Estimated by a model fitted to DFT

Compound	Symmetry	Case	Method	Result
anatase TiO2	I41/amd	one K atom in an interstitial position with the N_i defect as its nearest neighbour	surrogate HSE06	binding energy, neutral complex from neutral partners 1.42 eV
alpha-quartz SiO2	P3221	interstitial F next to interstitial Li	ML-predicted HSE06	binding energy (Fermi level at mid-gap) 1.49 eV
quartz-type GeO2	-	H atom at an interstitial site beside a Fe atom at an interstitial site	ML-estimated HSE06	binding energy (positive if they attract) (Fe_i(0) + H_i(+1) → Fe_i–H_i(+1)) 0.66 eV
cubic BN	-	complex of a single Zn atom replacing B and one Cd atom in place of a host B atom at nearest-neighbour separation	surrogate HSE06	binding energy for Cd_B(0) + Zn_B(0) → Cd_B–Zn_B(0) 0.57 eV
wurtzite GaN	-	Fe_Ga substitution next to hafnium on the gallium site	ML-predicted HSE06	pair binding energy at total charge 0 0.7 eV
cubic BAs	-	single Li atom replacing B paired with N at a site normally held by As at nearest-neighbour distance	ML-HSE06	energy lowering upon pairing, Li_B(0) + N_As(0) → Li_B–N_As(0) 1.6 eV
beta-Si3N4	-	Si_N substitutional defect next to the K-on-Si substitution	estimated HSE06	complex binding energy for total charge +1 5.47 eV
wurtzite AlN	-	1NN complex of an extra N atom between lattice sites with Mo substituting for Al	ML-estimated HSE06	complex binding energy for total charge -1 1.6 eV
bulk 2H-WS2	-	nearest-neighbor pair of a vacancy on the sulfur site and titanium replacing a tungsten atom	estimated HSE06	energy gain upon Ti_W(0) + v_S(0) → Ti_W–v_S(0) 0.36 eV
rutile SnO2	-	Ca on Sn's site next to Sc on Sn's site	ML-HSE06	defect-pair binding energy for Ca_Sn(0) + Sc_Sn(-1) → Ca_Sn–Sc_Sn(-1) 0.84 eV
zinc-blende CdTe	F-43m	O atom occupying a Te site paired with Ta in place of one Cd atom	ML-predicted HSE06	complex binding energy for total charge +1 0.16 eV
monoclinic ZrO2	P21/c	Fe-on-Zr substitution in the first coordination shell of a single Zr vacancy	ML-estimated HSE06	charge-conserving binding energy for Fe_Zr(-2) + v_Zr(-4) → Fe_Zr–v_Zr(-6) -1.2 eV
zircon-type ZrSiO4	-	single C interstitial with the Y_Zr substitutional defect as its nearest neighbour	ML-HSE06	pair binding energy at total charge -1 0.35 eV
crystalline InGaZnO4, with Ga and Zn ordered in rows	-	nearest-neighbour pair of the P-on-O substitution and the Lu-on-Ga substitution	ML-predicted HSE06	association energy for Lu_Ga(0) + P_O(+3) → Lu_Ga–P_O(+3) 0.37 eV
4H-SiC	-	nearest-neighbor pair of a fluorine interstitial and strontium in place of one silicon atom	estimated HSE06	binding energy in the neutral charge state 2.77 eV
cubic GaP	-	interstitial Co next to interstitial Cr	ML-HSE06	charge-neutral pair binding energy 0.7 eV
tetragonal SnO	-	first-neighbour pair formed by F at a site normally held by O and a single Sc atom replacing Sn	estimated HSE06	binding energy when E_F lies at the valence band's top -0.05 eV
zinc-blende InP	F-43m	Mn_In-Se_P complex	ML-predicted HSE06	charge-neutral pair binding energy 1.46 eV
zinc-blende GaAs	F-43m	beryllium in place of one gallium atom next to strontium on the gallium site	ML-predicted HSE06	binding energy when E_F lies at mid-gap -0.05 eV
hexagonal La2O3	-	nearest-neighbour pair of the P-on-La substitution and the Y_La substitutional defect	ML-HSE06	neutral complex dissociation energy 0.22 eV
wurtzite ZnO	-	Sn substituting for Zn and Sc on the Zn sublattice on neighbouring sites	ML-predicted HSE06	binding energy (positive if they attract) (between neutral defects) 0.06 eV
rock-salt MgO	-	single Sr atom replacing Mg as a nearest neighbour of a vacancy on the Mg sublattice	ML-predicted HSE06	complex binding energy with E_F at mid-gap 0.45 eV
HfO2	Pca21	C on O's site next to Ca on Hf's site	ML-estimated HSE06	binding energy associated with C_O(+6) + Ca_Hf(-2) → C_O–Ca_Hf(+4) 2.99 eV
corundum (Al2O3)	-	interstitial F atom directly beside a single Be atom replacing Al	ML-HSE06	energy released by the reaction Be_Al(+1) + F_i(+1) → Be_Al–F_i(+2) 0.93 eV
β-Ga2O3	-	Zr-on-Ga substitution adjacent to the B_Ga substitutional defect	ML-HSE06	pair binding energy at total charge +2 -0.1 eV
HfZrO4	Pc	S substituting for O and Cd at a site normally held by Zr side by side, an ordered alloy	estimated HSE06	binding energy (positive if they attract) (Cd_Zr(0) + S_O(+6) → Cd_Zr–S_O(+6)) 3.01 eV
2H-MoS2	P63/mmc	interstitial Be beside W in place of one Mo atom	estimated HSE06	binding energy associated with W_Mo(0) + Be_i(+1) → W_Mo–Be_i(+1) -0.03 eV
diamond cubic Si	Fd-3m	Ge_Si-P_Si complex	surrogate HSE06	binding energy (attraction positive) for Ge_Si(0) + P_Si(+1) → Ge_Si–P_Si(+1) -0.01 eV
SiGe, ordered as zinc blende (the real alloy is random)	-	complex of gallium substituting for silicon and a platinum atom occupying a silicon site	estimated HSE06	defect-pair binding energy for Ga_Si(-1) + Pt_Si(0) → Ga_Si–Pt_Si(-1) 0.07 eV
tetragonal SrTiO3	I4/mcm	complex of Cd on the Ti site and a missing Ti atom	ML-predicted HSE06	binding energy (positive if they attract) (Cd_Ti(0) + v_Ti(0) → Cd_Ti–v_Ti(0)) 0.7 eV
hafnon, HfSiO4	-	complex of Sr in place of one Si atom and Ta substituting for Si	ML-HSE06	binding energy (positive if they attract) (Fermi level at the conduction band's bottom) -0.86 eV
C-type Y2O3	-	nearest-neighbor pair of a nickel interstitial and aluminum in place of one yttrium atom	estimated HSE06	binding energy (positive if they attract) (Al_Y(+1) + Ni_i(+2) → Al_Y–Ni_i(+3)) 0.84 eV